Values estimated by a neural network:

crystalline Ag3Mo on amorphous Al2O3; ML-DFT (r2SCAN) (remark: a learned potential made the glass; this method failed a lab check); effective work function of the metal on the dielectric 4.29 eV
crystalline NbTaN<sub>2</sub>/amorphous HfO<sub>2</sub>, interfacial oxygen 7 nm⁻²; ML-DFT (r2SCAN) (remark: a learned potential made the glass; this method failed a lab check); effective work function of the metal on the dielectric 5.27 eV
HfPd/amorphous HfO<sub>2</sub>, interfacial oxygen 7 nm⁻²; ML-DFT (r2SCAN) (remark: a learned potential made the glass; this method failed a lab check); effective work function of the metal on the dielectric 3.85 eV
IrNi/amorphous HfO<sub>2</sub>, interfacial oxygen 2 nm⁻²; ML-DFT (r2SCAN) (remark: a learned potential made the glass; this method failed a lab check); effective work function of the metal on the dielectric 4.92 eV